{"compound": "amorphous Ga0.4Ge0.34Ti0.26Ox", "method": "ML-r2SCAN+rVV10", "remark": "a learned potential made the glass", "formation energy [eV atom⁻¹]": -2.23}
{"compound": "amorphous Ni0.72Ti0.28", "method": "ML-r2SCAN", "remark": "a learned potential made the glass", "formation energy [eV atom⁻¹]": -0.28}
{"compound": "amorphous Hf0.67Co0.33 (2.821 g/cc)", "method": "ML-r2SCAN+rVV10", "remark": "a learned potential made the glass", "formation energy [eV atom⁻¹]": 0.04}
{"compound": "amorphous Si70Al30 oxynitride with 38% N", "method": "ML-r2SCAN+rVV10", "remark": "a learned potential made the glass", "formation energy [eV atom⁻¹]": -2.22}
{"compound": "amorphous W0.56Ca0.29Si0.11Nb0.04", "method": "ML-r2SCAN", "remark": "a learned potential made the glass", "formation energy [eV atom⁻¹]": 0.34}
{"compound": "amorphous Fe66Ta22C12", "method": "ML-r2SCAN", "remark": "a learned potential made the glass", "formation energy [eV atom⁻¹]": 0.13}
{"compound": "amorphous Al0.53Ti0.33Ge0.14Ox", "method": "ML-r2SCAN+rVV10", "remark": "a learned potential made the glass", "formation energy [eV atom⁻¹]": -3.01}
{"compound": "amorphous As0.35Ge0.33Te0.32", "method": "ML-r2SCAN+rVV10", "remark": "a learned potential made the glass", "formation energy [eV atom⁻¹]": 0.09}
{"compound": "amorphous aluminum bismuth germanium oxynitride (Al0.47Bi0.38Ge0.15O1.165N0.273)", "method": "ML-r2SCAN+rVV10", "remark": "a learned potential made the glass", "formation energy [eV atom⁻¹]": -2.02}
{"compound": "amorphous silicon germanium oxynitride (Si0.94Ge0.06O1.581N0.279)", "method": "ML-r2SCAN+rVV10", "remark": "a learned potential made the glass", "formation energy [eV atom⁻¹]": -2.55}
{"compound": "amorphous Te0.44As0.28Ge0.28", "method": "ML-r2SCAN+rVV10", "remark": "a learned potential made the glass", "formation energy [eV atom⁻¹]": 0.08}
{"compound": "amorphous Ba0.72Ti0.19Ga0.09Ox", "method": "ML-r2SCAN+rVV10", "remark": "a learned potential made the glass", "formation energy [eV atom⁻¹]": -3.05}
{"compound": "amorphous Nb0.47H0.2C0.18N0.15 (2.634 g/cc)", "method": "ML-r2SCAN+rVV10", "remark": "a learned potential made the glass", "formation energy [eV atom⁻¹]": -0.28}
{"compound": "amorphous Ge21Sb13Se66", "method": "ML-r2SCAN+rVV10", "remark": "a learned potential made the glass", "formation energy [eV atom⁻¹]": -0.19}
{"compound": "amorphous Zr47Ti30La23 oxide", "method": "ML-r2SCAN+rVV10", "remark": "a learned potential made the glass", "formation energy [eV atom⁻¹]": -3.62}
{"compound": "amorphous Te0.43In0.4Al0.17", "method": "ML-r2SCAN+rVV10", "remark": "a learned potential made the glass", "formation energy [eV atom⁻¹]": -0.33}